tetragonal Fr2NpF5Br in I4mm, tetragonal was studied in ML-r²SCAN+U, where its formation energy per atom equals -3.33 eV atom⁻¹. triclinic Ba2Mg6Nb2Ga5Co3 in P-1, triclinic was studied in ML-r2SCAN, where its formation energy per atom equals -0.16 eV atom⁻¹. A neutral sulfur vacancy defect in monoclinic YCuS2 in P2_1/c, monoclinic (S-rich limit) was studied in ML-r2SCAN, where its E_form equals 3.63 eV. cubic GeTe (111) with a PdCoO2 (01-12) overlayer was studied in ML-r²SCAN+rVV10 with HSE06 band edges (remark: this method failed a lab check), where its n-type Schottky barrier height equals 0.37 eV. Within ML-r²SCAN+rVV10 with HSE06 band edges, Ba2NF (0001) with a Ti3AlC (100) overlayer (remark: this method failed a lab check) is found to have an n-type Schottky barrier height of 0.88 eV. triclinic Hf4H20B6N2O14 in P-1, triclinic was studied in ML-HSE06, where its estimated energy gap equals 5.82 eV. triclinic Sr2RuAu2F14 in P1, triclinic was studied in ML-r2SCAN, where its hole effective mass mh* equals 28.8 mₑ. the monoclinic Ba4ErRu3O12 (010) surface in Cm, monoclinic (from the bulk band edges) was studied in ML-r2SCAN (remark: 4f levels left out), where its ionization potential (IP) equals 3.48 eV. rhombohedral Sr3Ca2Nb6Se4O8F16 in R3m, rhombohedral was studied in ML-HSE06, where its electronic contribution to the dielectric constant equals 3.66. Within ML-r²SCAN with hybrid band edges, the amorphous Zr0.8Al0.2O1.9–GaN interface (remark: a learned potential made the glass; this method failed a lab check) is found to have a conduction band discontinuity (Zr0.8Al0.2O1.9 relative to GaN) of 1.54 eV. Within ML-r²SCAN+rVV10, TiW (100) [bcc (100)]/SrF2 (111) (remark: this method failed a lab check) is found to have a W_sep of 0.79 J/m². GaAs (110) with an Au (100) overlayer was studied in ML-r²SCAN+rVV10 with HSE06 band edges (remark: this method failed a lab check), where its n-type Schottky barrier height equals 0.81 eV. Within ML-r2SCAN, cubic GeSi4S6 in F-43m, cubic (remark: without LO-TO splitting) is found to have a maximum zone-center phonon frequency (no LO-TO splitting) of 556 1/cm. Within ML-r2SCAN, Ca9Tl2Ge6O22 in P-1 is found to have a r2SCAN electronic dielectric constant of 3.41. Within ML-r2SCAN, Gd3LaO6 in R-3 (remark: without LO-TO splitting) is found to have a maximum zone-center phonon frequency (no LO-TO splitting) of 575 1/cm. the ZnGeP2 (110)/BaMg2As2 (0001) heterojunction was studied in ML-r²SCAN+rVV10 with HSE06 band edges, where its band offset VBM(ZnGeP2) − VBM(BaMg2As2) equals 0.13 eV. Within ML-r²SCAN+rVV10, LaOF (100)/CaMg2N2 (0001) (remark: this method failed a lab check) is found to have a W_sep of 0.94 J/m². Na3B7O12 in P-1 was studied in ML-r2SCAN, where its B0 equals 48.5 GPa. A selenium-on-tungsten antisite defect in orthorhombic ordered W0.5Mo0.5Se2 in Cmm2, orthorhombic was studied in ML-r²SCAN+rVV10 with HSE06 band edges (remark: further charges may be stable), where its transition level ε(0/−) measured from the VBM equals 0.75 eV. Within ML-r²SCAN+rVV10 with HSE06 band edges, MgPSe3 (0001) with a Mo2N (001) overlayer (remark: this method failed a lab check) is found to have an n-type Schottky barrier height of 1.33 eV. NbAsTe glass (atomic ratio Nb:As:Te = 18:10:72) was studied in ML-r2SCAN (remark: a learned potential made the glass), where its total dielectric constant (electronic + ionic) equals 27.0. the orthorhombic ZrTi2GeN (001) surface in Cmcm, orthorhombic was studied in ML-r2SCAN, where its surface energy equals 2.18 J/m². Within ML-PBEsol, Hf3ZrSc2N5 in P3m1 is found to have a B0 of 227 GPa. Within ML-r²SCAN+rVV10 with HSE06 band edges, Pnma GdGaO3(001) on P21/c Ba3As14(010) (remark: 4f levels left out) is found to have a band offset VBM(GdGaO3) − VBM(Ba3As14) of -2.42 eV.